Estimated by a model fitted to DFT

Q: What does ML-predicted r²SCAN+rVV10 give for Pm-3m LuPd(110) on P63/mmc Ti2InN(0001)?
A: The work per unit area to separate the interface into two free surfaces is 3.35 J m⁻².

Q: What does ML-predicted r²SCAN+rVV10 give for TaIr3(110) grown on Cu2GeSe3(010) (remark: this method failed a lab check: work of separation)?
A: The work per unit area to separate the interface into two free surfaces is 3.14 J m⁻².

Q: What does ML-predicted r²SCAN+rVV10 give for Ti6Ge5(011) grown on Fe2O3(10-11) (remark: this method failed a lab check: work of separation)?
A: The work per unit area to separate the interface into two free surfaces is 3.07 J m⁻².

Task: estimate the ML-predicted r²SCAN+rVV10 result for YCrO3(001) grown on FeP2(001).
Answer: work per unit area to separate the interface into two free surfaces 1.95 J m⁻²

Q: What does ML-predicted r²SCAN+rVV10 give for the interface between Rh(001) and KTaO3(110) (remark: this method failed a lab check: a work of adhesion's change between two substrates)?
A: The reversible work per unit area to separate the interface into two free surfaces is 1.32 J m⁻².

Task: estimate the ML-predicted r²SCAN+rVV10 result for HoTl(110) grown on LaMg3(110).
Answer: work per unit area to separate the interface into two free surfaces 1.94 J m⁻²

Q: What does ML-predicted r²SCAN+rVV10 give for the interface between CuZn(110) and NiSi(011) (remark: this method has passed no lab check, and failed one on pairs that react)?
A: The reversible work per unit area to separate the interface into two free surfaces is 2.73 J m⁻².

Task: estimate the ML-predicted r²SCAN+rVV10 result for KNbO3(010) grown on HgF2(110).
Answer: work per unit area to separate the interface into two free surfaces 1.62 J m⁻²